Every entry in this file is a machine-learned estimate of what the listed functional would return, not a calculated or measured result. Some random noise has been added.

Going by ML-HSE06, the attachment energy (one extra neutral interstitial joining a neutral cluster, positive if bound) for diamond cubic elemental silicon containing interstitial chlorine attached to the C4V complex should be 3.5 eV.
Result for the Mn_Si-S_Ge associate in zinc-blende Si0.5Ge0.5 (ordered mixed crystal), ML-HSE06 level, binding energy (neutral defects, positive if bound): 2.6 eV.
Entry for the Mo$_{\mathrm{Si}}$-Zr$_{\mathrm{i}}$ associate in Si: ML-HSE06 E$_b$ (positive means attraction) for neutral pair from neutral constituents = about 2.4 eV.
For a system consisting of the (Y_Si + Re_Si) complex in diamond cubic silicon, the ML-HSE06 binding energy (positive if they attract) (between neutral defects) is 2.22 eV.
Based on ML-HSE06, the incremental binding energy (separate cluster and interstitial minus the combined complex, all neutral) for the zirconium interstitial added to a dopant-vacancy complex of composition BeV in diamond cubic silicon (No. 227) is estimated at 3.92 eV.
Estimated full dissociation energy (cost of separating the cluster into a vacancy and individual dopants, all neutral) for the vacancy-dopant cluster GeBe3V in Si (elemental silicon) (ML-HSE06): 5.13 eV.
ML-HSE06 association energy (neutral defects, positive if bound) for the Niᵢ-Feᵢ complex in α-Ge: 1.05 eV.
With exchange and correlation described by ML-HSE06, the stepwise interstitial binding energy for diamond-cubic Ge containing an extra nickel atom between lattice sites attached to the dopant-decorated vacancy GaV (remark: all defects neutral) is 3.5 eV.
Next is the defect in Si-I made by adding a single iron interstitial to a vacant site bordered by three Al in substitutional positions (remark: all defects neutral), where ML-HSE06 puts the interstitial trapping energy at 2.30 eV.
The short answer is that the ML-HSE06 pair binding energy (neutral defects, isolated defects minus complex) for the Si_Ge–Au_i pair in α-germanium is 0.0 eV.
The short answer is that the ML-HSE06 association energy (neutral defects, energy released on pairing) for Ge on Si's site next to interstitial W in diamond cubic Si (Fd-3m) is -0.24 eV.
Using ML-HSE06, we find that the complex binding energy for neutral defects (positive means attraction) for the complex formed by Na at an interstitial site and Ta substituting for Ge in zinc-blende SiGe (compositionally ordered alloy) is about 0.5 eV.
Note on Cr on Si's site next to interstitial N in zinc-blende SiGe (F-43m, an ordered alloy): Eb for neutral pair from neutral constituents (positive if bound) with ML-HSE06 is about 1.91 eV.
